Output of a DFT surrogate for known or invented materials (not simulated directly)

ML-r2SCAN+U and HSE06 predicts that RbMnZrF7 in C2/m has a static dielectric constant of 9.4.
ML-DFT-r2SCAN predicts that SrLaBO4 in P42/n has a static dielectric constant of 15.8.
ML-r2SCANh gives Pb2In2O5 in Ima2 a static dielectric constant of 23.9.
ML-r2SCANh predicts that Mg2Be2Cd3Hg3Se10 in P-1 has a static dielectric constant of 11.8.